Estimates from a network trained on simulations for real and hypothetical materials

ML-r2SCAN with hybrid band edges predicts that a-Nb₀.₈Al₀.₂O₂.₃ on a 4H-SiC substrate (remark: a learned potential made the glass; this method failed a lab check) has an electron barrier of -0.2 eV. ML-r2SCAN with hybrid band edges predicts that a-Dy₀.₈Al₀.₂O₁.₅ on a GaN substrate (remark: a learned potential made the glass; this method failed a lab check; 4f levels left out) has an electron barrier of 1.5 eV. ML-r2SCAN with hybrid band edges predicts that a-SrZrO₃ on a GaP substrate (remark: a learned potential made the glass; this method failed a lab check) has an electron barrier of 1.2 eV. ML-r2SCAN with hybrid band edges predicts that amorphous Hf0.7Y0.3O1.85 on monolayer MoSe2 (remark: a learned potential made the glass; this method failed a lab check) has an electron barrier of 2.3 eV. ML-r2SCAN with hybrid band edges predicts that a-Tb₂O₃ on an InGaAs₂ substrate (remark: a learned potential made the glass; this method failed a lab check; 4f levels left out) has an electron barrier of 2.4 eV. ML-r2SCAN with hybrid band edges predicts that a-Be₀.₈Y₀.₂O₀.₈N₀.₂ on a 4H-SiC substrate (remark: a learned potential made the glass; this method failed a lab check) has an electron barrier of 1.1 eV. ML-r2SCAN with hybrid band edges gives a-Al₀.₅Hf₀.₅O₁.₀₇N₀.₄₆ on a MoTe₂ monolayer substrate (remark: a learned potential made the glass; this method failed a lab check) an electron barrier of 1.4 eV. ML-r2SCAN with hybrid band edges predicts that a-Pr₀.₉In₀.₁O₁.₅ on a Si substrate (remark: a learned potential made the glass; this method failed a lab check; 4f levels left out) has an electron barrier of 1.4 eV. ML-r2SCAN with hybrid band edges predicts that a-Si₀.₇La₀.₃O₁.₈₅ on a Si substrate (remark: a learned potential made the glass; this method failed a lab check) has an electron barrier of 2.5 eV. ML-r2SCAN with hybrid band edges predicts that a-Ta₀.₆Ga₀.₄O₂.₁ on a 4H-SiC substrate (remark: a learned potential made the glass; this method failed a lab check) has an electron barrier of 0.5 eV. ML-r2SCAN with hybrid band edges gives a-Ta₀.₆La₀.₄O₁.₈N₀.₂ on a WSe₂ monolayer substrate (remark: a learned potential made the glass; this method failed a lab check) an electron barrier of 1.5 eV. ML-r2SCAN with hybrid band edges gives amorphous Zn0.9Hf0.1O1.1 on GaP (remark: a learned potential made the glass; this method failed a lab check) an electron barrier of -0.7 eV.